Estimates, from a fitted model

Columns: ML-estimated a-axis length [ångströms]; ML-estimated melting temperature [kelvin]; ML-estimated mean atomic volume [Å³ per atom]; ML-estimated Young's modulus [GPa]
Ga0.83In0.17As0.079Sb0.921 [F-43m] | 6.42 900 28.9 76
rubidium beryllium chloride RbBeCl3 [P63/mmc] | 8.47 640 26.8 16.7
AgBr0.6Cl0.4 [Fm-3m] | 6.063 690 23.0 22.1
EuTe2Pt2 [I4/mmm] | 4.713 1500 23.9 64
Bi3.79S1.95Se1.05 [R-3m] | 4.175 910 28.4 48.4
Ba3S2O4 [I4/mmm] | 4.820 1500 20.6 62
strontium chromium osmium sulfide Sr2CrOsS6 [Fm-3m] | 9.03 1500 20.5 69
Zr2FeB2Os5 [P4/mbm] | 9.58 2300 13.37 361
Cu2ZnSn0.08Ge0.92Se4 [I-4] | 5.629 1100 21.8 75
FeI12Cl4 [Im-3m] | 10.58 400 40.7 13.3
cerium lead iodide Ce5Pb3I [P63/mcm] | 9.62 1700 31.6 63
Ir0.84Ru0.0582Ni0.0018Os0.1 [Fm-3m] | 5.093 2500 14.13 520
Ag2CdGeSe4 [I-42m] | 5.936 1100 25.8 40.2
CoSbO3 [P4mm] | 4.956 1400 12.30 139
Li(Ta3S4)2 [R-3] | 7.98 1900 17.86 122
lanthanum palladium bromide LaPdBr6 [R3] | 9.42 760 31.3 21.4